Estimates, from a fitted model

Each compound, then its ML-estimated transverse sound velocity v_T [mm/μs]
Mo6Mn6Mg, 3.17
Fe2In3Li3Si3C, 3.06
InCr3As, 2.65
CdZn5Se [#123], 2.10
K2HgI3, 1.16
Zr2Ge, 3.44
PdNa2I6 [#128], 1.04
NiLuP, 2.78
Ag2Se0.98S0.02, 1.23
AgPS2, 1.78